Surrogate-model predictions

Task: estimate the surrogate HSE06 result for a defect pair of phosphorus at the gallium position and a gallium monovacancy in beta-Ga2O3 (space group C2/m).
Answer: binding energy (positive if they attract) (Fermi level at the conduction band's bottom) 1.63 eV

Q: What does ML-estimated HSE06 give for a defect pair of beryllium at the silicon position and an oxygen monovacancy in α-quartz O2Si (space group P3221)?
A: The binding energy (positive if they attract) (Be_Si(0) + v_O(0) → Be_Si–v_O(0)) is 5.35 eV.

Task: estimate the ML-HSE06 result for a defect pair of a silver substitutional and manganese in an interstitial position in diamond cubic Si.
Answer: binding energy (positive if they attract) (Ag_Si(0) + Mn_i(+2) → Ag_Si–Mn_i(+2)) 1.08 eV

Task: estimate the estimated HSE06 result for a defect pair of boron at the hafnium position and copper in an interstitial position in monoclinic HfO2 (space group P21/c).
Answer: binding energy (positive if they attract) (B_Hf(0) + Cu_i(+2) → B_Hf–Cu_i(+2)) 1.98 eV

Q: What does ML-HSE06 give for K on Zr's site next to Lu on Zr's site in monoclinic ZrO2 (space group P21/c)?
A: The binding energy (positive if they attract) (K_Zr(-1) + Lu_Zr(-1) → K_Zr–Lu_Zr(-2)) is 0.2 eV.

Task: estimate the ML-estimated HSE06 result for an aluminum divacancy in theta-Al2O3.
Answer: binding energy (positive if they attract) (v_Al(-1) + v_Al(0) → v_Al–v_Al(-1)) 0.89 eV

Q: What does ML-estimated HSE06 give for a defect pair of copper at the gallium position and tin at the gallium position in wurtzite GaN?
A: The binding energy (positive if they attract) (Cu_Ga(-1) + Sn_Ga(+1) → Cu_Ga–Sn_Ga(0)) is 0.53 eV.

Task: estimate the estimated HSE06 result for a defect pair of hafnium at the magnesium position and hydrogen in an interstitial position in MgO (space group Fm-3m).
Answer: binding energy (positive if they attract) (Hf_Mg(+1) + H_i(-1) → Hf_Mg–H_i(0)) 1.36 eV

Q: What does ML-estimated HSE06 give for B on C's site next to interstitial N in 4H-SiC (space group P63mc)?
A: The binding energy (positive if they attract) (B_C(-1) + N_i(-1) → B_C–N_i(-2)) is -0.34 eV.

Task: estimate the surrogate HSE06 result for a defect pair of aluminum at the germanium position and nitrogen at the silicon position in zincblende GeSi (space group F-43m) (ordered alloy).
Answer: binding energy (positive if they attract) (Al_Ge(-1) + N_Si(+1) → Al_Ge–N_Si(0)) 1.19 eV

Q: What does ML-HSE06 give for a defect pair of a potassium substitutional and oxygen in an interstitial position in Ge-I?
A: The binding energy (positive if they attract) (K_Ge(0) + O_i(0) → K_Ge–O_i(0)) is 0.92 eV.

Task: estimate the ML-estimated HSE06 result for a defect pair of a lanthanum substitutional and a silicon substitutional in diamond (C).
Answer: binding energy (positive if they attract) (La_C(0) + Si_C(0) → La_C–Si_C(0)) -0.06 eV